Estimates, from a fitted model

# ML-estimated band gap energy [eV]; ML-estimated thermal conductivity [W m⁻¹ K⁻¹]; ML-estimated formation enthalpy [eV/atom]
Br₆Sn₄Se: 2.47, 0.501, -0.76
TeI₂: 1.48, 0.85, -0.09
In₂Se₂S: 1.89, 1.45, -0.66
Eu₁.₈₃Ta₁₅O₂₈.₈S₃.₂: 0.34, 2.49, -2.81
CrCuBrF: 2.03, 2.12, -1.28
ZnTe₀.₅₆Mo₀.₄₄O₄: 3.48, 2.32, -1.63
KFeW₂O₈ (space group No. 13): 2.31, 2.57, -2.14
CdGa₀.₅Al₁.₅Te₄: 2.03, 1.43, -0.56
Sc₁.₃Fe₀.₇ZrO₅: 2.53, 4.41, -3.33
CuBi(PS₃)₂: 1.48, 1.17, -0.33
Rb2NaPS4: 3.52, 0.78, -1.18
MnCoPb₂S₆: 0.97, 1.01, -0.52
KNaMnS₂: 2.65, 1.69, -1.31
Zr₂EuTl₃S₇: 1.32, 0.72, -1.37
SmNaAs₄O₁₂ (space group No. 14): 4.50, 2.74, -1.96
SrMg₂(SO₄)₃ (space group No. 176): 8.03, 2.50, -2.34
La0.99Ce0.01I3: 3.26, 0.69, -1.77
RbBi₀.₉Sb₀.₁W₂O₈: 3.33, 1.24, -2.06
Ba₂GdTaO₆ (space group No. 225): 4.62, 2.85, -3.45
Ba₂Pt₃S₈: 1.48, 2.77, -0.97
Tb₂Mg₃TeIr₂O₁₃: 1.09, 3.39, -2.38
Ag₀.₁₂K₂Na₃.₈₈S₃: 2.93, 2.32, -1.26
BaNa2SiS4: 4.24, 1.34, -1.60
Ba₆Pr₂Ti₄O₁₇: 3.79, 1.54, -3.45
K2In2Cl6: 3.38, 0.79, -1.64
Sr₂Ni₀.₈₈Zn₀.₁₂TeO₆: 3.88, 2.60, -2.27
BeSiSb₂ (space group No. 26): 1.10, 31.2, -0.02
Lu0.68Ho0.32VO4: 3.66, 6.4, -3.15
Sm₂NiO₄: 3.40, 2.97, -3.02
KHgCl₃ (space group No. 194): 3.75, 0.51, -1.40
Gd₀.₉₅V₀.₀₅ClWO₄: 3.33, 2.50, -2.72
Rb₃Nb₉(TiO₈)₄: 3.20, 1.77, -2.91